Crystal & Symmetry & Case & Functional & Defect formation enthalpy ΔH$_f$ [eV] \\
\hline
Mn3TiPd2 & Fd-3m & neutral Mn vacancy, Mn-rich & ML-r²SCAN & 1.32 \\
hexagonal B$_8$Fe$_3$Ta$_7$ & P6/mmm & neutral vacant B site, boron chemical potential at its upper limit & ML-r²SCAN & 2.10 \\
Ni3Bi4 & R-3m & neutral Bi vacancy, Bi-rich & ML-r²SCAN & 1.59 \\
monoclinic Ag$_2$Au$_3$Cd$_3$S$_8$Sc$_4$ & P2/c & neutral vacant Ag site, silver chemical potential at its upper limit & ML-r²SCAN+rVV10 & 0.12 \\
monoclinic CaCuMg & P2$_1$/c & neutral vacant Mg site, magnesium chemical potential at its upper limit & ML-r²SCAN & 1.12 \\
tetragonal FeMnNi$_4$Rh$_2$ & I4/mmm & neutral vacant Ni site, nickel chemical potential at its upper limit & ML-r²SCAN & 1.80 \\
AlCuBi$_{2}$S$_{5}$ & P2$_{1}$/m & neutral Al monovacancy, Al-rich & ML-r²SCAN & 4.11 \\
monoclinic nickel chromate & P2/c & neutral vacant O site, oxygen chemical potential at its upper limit & ML-r²SCAN & 1.76 \\
cubic Al$_2$AsCu$_3$O$_{12}$Ta$_2$ & Pn$\bar{3}$ & neutral vacant O site, oxygen chemical potential at its upper limit & ML-r²SCAN & 3.90 \\
tetragonal Ag$_2$CdGeO$_4$ & I$\bar{4}$ & neutral vacant O site, oxygen chemical potential at its upper limit & ML-HSE & 2.44 \\
tetragonal MnNi$_4$Pd$_2$Rh$_2$ & P4/mmm & neutral vacant Mn site, manganese chemical potential at its upper limit & ML-r²SCAN & 2.50 \\
orthorhombic Ba$_7$O$_{24}$V$_8$ & Cmmm & neutral vacant O site, oxygen chemical potential at its upper limit & ML-r²SCAN & 3.57 \\
rhombohedral SSb$_9$Te$_2$Y$_{12}$ & R$\bar{3}$m & neutral vacant Te site, tellurium chemical potential at its upper limit & ML-r²SCAN & 4.25 \\
tetragonal MnNbO$_{14}$Sr$_5$Ti$_3$ & P4/mmm & neutral vacant O site, oxygen chemical potential at its upper limit & ML-r²SCAN & 5.67 \\
rhombohedral Bi$_2$PbS$_4$ & R$\bar{3}$m & neutral vacant S site, sulfur chemical potential at its upper limit & ML-HSE06+D3 & 1.85 \\
ScZr4C4 & C2/m & neutral C vacancy, C-rich & ML-r²SCAN & 2.00 \\
cubic Mn$_4$O$_{12}$YZn$_3$ & Im$\bar{3}$ & neutral vacant O site, oxygen chemical potential at its upper limit & ML-r²SCAN+U & 2.95 \\
orthorhombic BaO$_8$P$_2$Zn$_2$ & I2$_1$2$_1$2$_1$ & neutral vacant O site, oxygen chemical potential at its upper limit & ML-GGA-PBEsol & 4.11 \\
monoclinic O$_6$Si$_2$SrZn & C2/c & neutral vacant O site, oxygen chemical potential at its upper limit & ML-r²SCAN & 5.64 \\
Ba9Sr4Ca2 & P-3m1 & neutral Ba vacancy, Ba-rich & ML-r²SCAN & 0.76 \\
rhombohedral O$_6$Pb$_2$SrTe & R$\bar{3}$ & neutral vacant O site, oxygen chemical potential at its upper limit & ML-r²SCAN & 3.03 \\
tetragonal Ac$_2$SrTe$_4$ & I$\bar{4}$2d & neutral vacant Te site, tellurium chemical potential at its upper limit & ML-r²SCAN+rVV10 & 4.17 \\
cubic Ba$_3$LaO$_{12}$Ru$_2$Ta$_2$ & Pn$\bar{3}$m & neutral vacant O site, oxygen chemical potential at its upper limit & ML-r²SCAN & 5.15 \\
SrMn$_{3}$C & Pm$\bar{3}$m & neutral Mn monovacancy, Mn-rich & ML-r²SCAN & 1.21 \\